Estimates, from a fitted model

Columns: ML-estimated work function Φ [electron volts]; ML-estimated melting point [K]
NiO2 (nickel dioxide) = 7.60, 1279
Sr2As3 = 3.52, 1395
Pd7Au0.5Ag0.5 (Fm-3m, #225) = 5.19, 1648
RbGaTe2 = 4.56, 1012
AlSnTe = 4.80, 942
Ir0.05Rh0.95 = 5.28, 2134
Lu0.9Y0.1 = 3.25, 1759
Ni0.1Co0.9 = 4.58, 1664
V7C3 (Pnma) = 3.65, 2310
MnVS3 (C2/m, #12) = 5.10, 1281
Ti0.2Ta0.8B = 4.22, 3473
CsTeBr3 = 4.85, 711
CaVOF = 3.04, 1750
CSe2Cl12 = 5.58, 290
NaP6 = 4.69, 706
Nd0.05La0.95B5.86 = 2.81, 2964